Learned estimates of DFT results

Calculations on triclinic F12H14N2O4Zn (P-1) with ML-r2SCAN+rVV10 shifted to the HSE06 gap yield a refractive index at 589 nm of 1.43.
Calculations on triclinic CeTlSiTe4 (P-1) with ML-r2SCAN+rVV10 shifted to the HSE06 gap yield a refractive index at 589 nm of 3.06.
Calculations on KMgTiS3 (P21/m) with ML-r2SCAN shifted to the HSE06 gap yield a refractive index at 589 nm of 2.40.
Calculations on LiNiCoF6 (P-31c) with ML-r2SCAN+U shifted to the HSE06 gap yield a refractive index at 589 nm of 1.67.
With ML-r2SCAN shifted to the HSE06 gap, we obtain for ScGaHfF6 (C2) a refractive index at 589 nm of 1.68.
Calculations on S17Ir3O34 (P1) with ML-r2SCAN+U shifted to the HSE06 gap yield a refractive index at 589 nm of 1.97.
With ML-r2SCAN+rVV10 shifted to the HSE06 gap, we obtain for monoclinic Al3H2CuN7 (P21/c) a refractive index at 589 nm of 2.25.
With ML-r2SCAN shifted to the HSE06 gap, we obtain for Sr(OH)F (P212121) a refractive index at 589 nm of 1.54.
Calculations on monoclinic Se5H2F4P2 (P21/c) with ML-r2SCAN+rVV10 shifted to the HSE06 gap yield a refractive index at 589 nm of 2.23.
Calculations on BaSrTl4S4 (R-3m) with ML-r2SCAN+rVV10 shifted to the HSE06 gap yield a refractive index at 589 nm of 2.99.
With ML-r2SCAN+rVV10 shifted to the HSE06 gap, we obtain for monoclinic ErO2H2Cl (P21/m) a refractive index at 589 nm of 1.83.
Calculations on monoclinic C9H3P3 (P21) with ML-r2SCAN+rVV10 shifted to the HSE06 gap yield a refractive index at 589 nm of 2.32.
Calculations on tetragonal ZnNi5F8 (I-4) with ML-r2SCAN shifted to the HSE06 gap yield a refractive index at 589 nm of 1.80.
With ML-r2SCAN shifted to the HSE06 gap+SOC, we obtain for Sr2IrUO6 (Fm-3m) a refractive index at 589 nm of 2.61.
With ML-r2SCAN+rVV10 shifted to the HSE06 gap, we obtain for triclinic C18H12Br2F4P2 (P-1) a refractive index at 589 nm of 1.87.
With ML-r2SCAN shifted to the HSE06 gap, we obtain for monoclinic Ba2Ag2P6RuO22 (C2/m) a refractive index at 589 nm of 2.28.